Approximate values: calculated results with some random noise added.

Evaluating the relative energy (Si-site substitution in the 6th Si0.25Ge0.75 atomic layer vs. main interfacial site) for Bi in place of Ge or Si at the interface of Ge on Si0.25Ge0.75(001) (1.59×10¹⁴ per cm²) (remark: the alloy is an ordered stand-in) with approximate r2SCAN meta-GGA gives 0.02 eV.
System: Mn substituting for Al, Ga or In at the In0.5Al0.5As/In0.5Ga0.5As(001) interface (sheet concentration of 1.44×10¹⁴ atoms/cm²); functional: approximate r2SCAN meta-GGA; energy change on moving the impurity from the main interface site to the Ga site in the second atomic layer of In0.5Ga0.5As: about -0.01 eV.
With the approximate HSE06 hybrid DFT functional, the interstitial site energy in the bulk-like region of GaAs, referenced to the main interfacial site for F (interstitial) at the boundary between the GaAs layer and the underlying Ge(110) (sheet concentration of 1.46×10¹⁴ atoms/cm²) works out to 0.17 eV.
For the energy change on moving the impurity from the main interface site to the N site in the second atomic layer of GaN for interfacial N-site P in the Al0.25Ga0.75N/GaN(0001) heterostructure (sheet concentration of 2.85×10¹⁴ atoms/cm²), the approximate HSE06 hybrid DFT value is 0.0 eV.
